These notes report only estimates from a machine-learned model of what the named methods would give, not calculations or measurements. Some random noise has been added.

Checked the ML-DFT-HSE06 interstitial trapping energy (energy before capture minus energy after, neutral charge states throughout) for the vacancy-centred B4V cluster in germanium with an interstitial Pt atom attached and got 3.7 eV.
With the ML-DFT-r2SCAN functional, the dopant segregation energy (best interface site relative to the semiconductor interior, negative if the interface is preferred) for an interface between Ca and Si(111) containing Zn substituting for Si (remark: an idealized interface) works out to -1.07 eV.
Within ML-DFT-r2SCAN, the segregation energy (best interface site versus semiconductor bulk, negative values favour pile-up) for Ga on a host lattice site at the junction of RhSi (FeSi type) and Ge(110) (remark: an idealized interface) comes to about -0.55 eV.
Here the association energy (neutral defects, positive if bound) for C on O's site next to Y on Zn's site in wurtzite ZnO (P63mc) is given by ML-DFT-HSE06 as 1.17 eV.
At the ML-DFT-HSE06 level, the E$_{bind}$ (neutral defects, positive if bound) for a pair made of silicon-site cobalt and zinc in an interstitial position (Co$_{Si}$–Zn$_{i}$) in zinc-blende Si$_{0.5}$Ge$_{0.5}$ (long-range-ordered alloy) is 3.0 eV.
Density functional theory with ML-DFT-HSE06 puts the overall binding energy for the ZnAl2V cluster in diamond-cubic Ge (Fd-3m) (remark: all defects neutral) at 1.8 eV.
Question: For diamond cubic Si (Fd-3m) containing a single B interstitial attached to a complex of one vacancy and four Bi on adjoining lattice sites, what is the capture energy (drop in energy on adding one neutral interstitial to the neutral cluster) in ML-DFT-HSE06? Answer: about 2.43 eV.
For a system consisting of substitutional Ge on the Si site at the interface between a-Mg0.8Al0.2O1.1 and Si(100) (remark: an idealized interface; a learned potential made the glass), the ML-DFT-r2SCAN segregation energy (final minus initial energy as the dopant leaves the semiconductor interior for the best interface site) is about 0.0 eV.
